Formula & Case & Method & Solution energy referenced to the solute's elemental chemical potential [eV] \\
\hline
bcc Nb & Se in dilute solid solution & ML-r2SCAN meta-GGA & -0.81 \\
3C-Ag & Sr in dilute solid solution & ML-r2SCAN meta-GGA & 0.23 \\